| crystal | symmetry | functional | DFT-RPBE CO adsorption energy [eV] |
|---|---|---|---|
| NbGa2(11-21) surface | P6_222, hexagonal | ML-RPBE | -1.67 |